Estimates for ideal, clean interfaces

rhombohedral Ni₃S₂(101̄1) on orthorhombic AuSn₄(010) | ML-predicted r²SCAN+rVV10 | work of separation per unit area 0.9 J/m^2
hexagonal TaB₂(101̄1) on orthorhombic SrSn(010) | ML-predicted r²SCAN+rVV10 | work of separation per unit area 1.17 J/m^2
hexagonal ZrTe(101̄0) on monoclinic Cu₆Sn₅(001) | ML-predicted r²SCAN+rVV10 | work of separation per unit area 0.82 J/m^2
tetragonal TiAlN₂(001) [rock salt (100)] on tetragonal Hf₅Te₄(110) | ML-predicted r²SCAN+rVV10 | work of separation per unit area 1.29 J/m^2
P-3c1 Mg4Nb2O9(0001) on Pnma SrCaSi(100) | ML-predicted r²SCAN+rVV10 | work of separation per unit area 1.68 J/m^2
hexagonal RhTe(101̄0) on tetragonal CoPt(101) | ML-predicted r²SCAN+rVV10 | work of separation per unit area 1.67 J/m^2
hexagonal MgB₂(101̄1) on tetragonal PdHg(110) | ML-predicted r²SCAN+rVV10 | work of separation per unit area 2.06 J/m^2
monoclinic TaON(100) on tetragonal ZnGa₂S₄(100) | ML-predicted r²SCAN+rVV10 | work of separation per unit area 0.81 J/m^2